Machine-learning estimates, not calculations

Task: estimate the ML-predicted hybrid DFT (HSE06) result for the Si_Ga-C_Ga associate in zinc-blende gallium arsenide.
Answer: E_bind (C_Ga⁺ + Si_Ga⁺ -> (C_Ga–Si_Ga)²⁺, positive = bound) -0.2 eV

Q: What does ML-estimated hybrid DFT (HSE06) give for I migration by the interstitial mechanism in AlN (P63mc) (wurtzite, charge -1)?
A: The migration barrier is 1.22 eV.

Q: What does ML-estimated hybrid DFT (HSE06) give for the Sc_C-Co_C associate in 4H-silicon carbide (remark: shallow levels aren't counted)?
A: The (3+/2+) triple donor level above the valence band is 0.2 eV.

Q: What does ML-predicted hybrid DFT (HSE06) give for the Cᵢ-F_Se associate in 2H-tungsten diselenide?
A: The E_bind (EF at the CBM, positive = bound) is 1.63 eV.

Task: estimate the estimated DFT (r2SCAN) result for interstitial chromium diffusion in diamond-cubic silicon (q=+2).
Answer: migration barrier 0.91 eV

Task: estimate the surrogate hybrid DFT (HSE06) result for the Cuᵢ-Nb_Hf associate in monoclinic hafnia (#14).
Answer: E_bind (Fermi level at the host's own trapped hole's level, positive = bound) -0.8 eV

Q: What does estimated hybrid DFT (HSE06) give for the Cd_Ge-Al_Ge associate in alpha-quartz germania (#152) (remark: shallow levels aren't counted)?
A: The (2-/3-) triple acceptor level above the valence band is 3.88 eV.

Q: What does surrogate hybrid DFT (HSE06) give for the V_Cd-Sr_Cd associate in zinc-blende cadmium telluride?
A: The E_bind (Sr_Cd⁰ + V_Cd²⁻ -> (Sr_Cd–V_Cd)²⁻, positive = bound) is 0.22 eV.